{"formula": "FeNa2O7Y3", "sg": "P6_3/mmc", "xc": "ML-r2SCAN+U", "shear modulus [GPa]": 53}
{"formula": "CuNiSi6Ti4", "sg": "R-3m", "xc": "ML-r²SCAN", "shear modulus [GPa]": 98}